## monolayer WSe2 in contact with Y(0001)
ML-r2SCAN+rVV10 results
unrelaxed work of adhesion: 1.82 J/m^2

## (100) BaIK2Se3Y surface [P21/m]
ML-r2SCAN+rVV10 results
VBM depth below vacuum: 4.71 eV

## (11-1) F2S6Sr surface [C2/m], from the bulk band edges
ML-r2SCAN+rVV10 results
VBM depth below vacuum: 5.81 eV

## Hf3Si5 [Fdd2]
ML-r2SCAN results
predicted band gap Eg: 0.00 eV

## AlCa2Cu4Si3 [P-4m2]
ML-r2SCAN results
predicted band gap Eg: 0.00 eV

## GaN/amorphous Al0.9Sr0.1O1.45 interface
ML-r2SCAN with hybrid band edges results
remark: a learned potential made the glass; this method failed a lab check
electron tunneling barrier: 2.51 eV

## GaP1−xSbx (x = 0.75)/Al0.0625Ga0.9375As0.4375Sb0.5625 heterojunction on a (110) InP substrate
ML-HSE06+SOC results
remark: this method failed a lab check
CBO (second layer − the first layer): -0.17 eV

## Cu0.65Y0.3B0.05 glass
ML-r2SCAN results
remark: a learned potential made the glass
mass density ρm: 6.65 g/cm3

## Bi [R-3m], Sb at infinite dilution
ML-r2SCAN+rVV10 results
heat of solution with respect to the pure elemental solute: 0.09 eV

## AlBrO2 [Cc]
ML-r2SCAN results
remark: without LO-TO splitting
top zone-centre optical mode: 908 1/cm

## Bi2O7Ti2 [C2/m], substitutional Nb impurity at the Ti site
ML-r2SCAN with HSE06 band edges results
remark: further charges may be stable
(+/0) defect level above the top of the valence band: 3.28 eV

## (01-15) GaRh2Sc4Zn surface [R-3m]
ML-r2SCAN results
E_vac − EF: 3.50 eV